Surrogate-model predictions

1. LiRhO2(10-14) with a Pt2Si3(10-10) overlayer: ML-predicted r2SCAN+rVV10 (remark: this method failed a lab check: work of separation) work of separation 2.2 J/m²
2. monoclinic BiVO4(11-1) with a ZrNi3(10-11) overlayer: ML-predicted r2SCAN+rVV10 (remark: this method failed a lab check: work of separation) work of separation 3.3 J/m²
3. SnSe(010) (Cmcm) with an In(101) overlayer: ML-predicted r2SCAN+rVV10 (remark: this method failed a lab check: work of separation) work of separation 0.6 J/m²
4. film of V(110) on GeO2(110) (rutile type): ML-predicted r2SCAN+rVV10 (remark: this method failed a lab check: a work of adhesion's change between two substrates) work of separation 3.1 J/m²
5. ε-GaSe(0001) with a ZrIr3(100) overlayer: ML-predicted r2SCAN+rVV10 (remark: this method failed a lab check: work of separation) work of separation 1.2 J/m²
6. P21/c Ca3WO6(001) on I-42d ZnCN2(100): ML-predicted r2SCAN+rVV10 work of separation 0.9 J/m²
7. ScB2(10-11) with a bcc W(111) overlayer: ML-predicted r2SCAN+rVV10 work of separation 3.5 J/m²
8. Fm-3m LaH2(110) on P42/mnm RuO2(100): ML-predicted r2SCAN+rVV10 work of separation 3.7 J/m²